amorphous S21As79 by ML-r2SCAN+D3 (remark: a learned potential made the glass) -> formation energy 0.0 eV/atom
Si₀.₆₂Ta₀.₃₃Al₀.₀₅O₁.₂₇₈N₀.₅₇₄ glass by ML-r²SCAN (remark: a learned potential made the glass) -> formation energy -2.2 eV/atom
Si₀.₉₅Sc₀.₀₅O₁.₂₀₂N₀.₅₁₅ glass by ML-r²SCAN (remark: a learned potential made the glass) -> formation energy -2.3 eV/atom
As₃₂Ge₈Te₅₂Se₈ glass by ML-r2SCAN+D3 (remark: a learned potential made the glass) -> formation energy 0.1 eV/atom
Ge₂₅Si₁₅Se₆₀ glass by ML-r2SCAN+D3 (remark: a learned potential made the glass) -> formation energy -0.3 eV/atom
33.1Y₂O₃-38.7SiO₂-16.9Al₂O₃-11.3La₂O₃ glass (mol%) by ML-r²SCAN (remark: a learned potential made the glass) -> formation energy -3.5 eV/atom
Sr₀.₅₆Si₀.₄₄O₀.₈₁₂N₀.₄₁₈ glass by ML-r²SCAN (remark: a learned potential made the glass) -> formation energy -2.4 eV/atom
Sb₁₉Si₁₁Ga₂₅S₄₅ glass by ML-r2SCAN+D3 (remark: a learned potential made the glass) -> formation energy -0.4 eV/atom
amorphous Si45Ti29Sc26 oxynitride with 20% N by ML-r²SCAN (remark: a learned potential made the glass) -> formation energy -2.7 eV/atom
69Ga₂O₃-31Ta₂O₅ glass (mol%) by ML-r²SCAN (remark: a learned potential made the glass) -> formation energy -2.5 eV/atom
amorphous La50Si34Sc16 oxide by ML-r²SCAN (remark: a learned potential made the glass) -> formation energy -3.5 eV/atom
81SiO₂-12.5Al₂O₃-6.5Sc₂O₃ glass (mol%) by ML-r²SCAN (remark: a learned potential made the glass) -> formation energy -3.0 eV/atom
amorphous Mg42Si32Y13La13 oxide by ML-r²SCAN (remark: a learned potential made the glass) -> formation energy -3.2 eV/atom
Al₀.₈₉Ta₀.₁₁O₁.₃₃₇N₀.₁₈₂ glass by ML-r²SCAN (remark: a learned potential made the glass) -> formation energy -2.8 eV/atom
74.2SiO₂-16.4Y₂O₃-9.4La₂O₃ glass (mol%) by ML-r²SCAN (remark: a learned potential made the glass) -> formation energy -3.3 eV/atom
amorphous Ge15As10Se75 by ML-r2SCAN+D3 (remark: a learned potential made the glass) -> formation energy -0.1 eV/atom